A fitted model's guesses for real and hypothetical materials (not first-principles results).

ML-r2SCAN meta-GGA run on B2Ba2HgO6(010) (space group C2/m, No. 12) finished: surface energy = 0.46 J/m²
ML-r2SCAN meta-GGA run on AsTi3(031) (space group Pnma, No. 62) finished: surface energy = 1.96 J/m²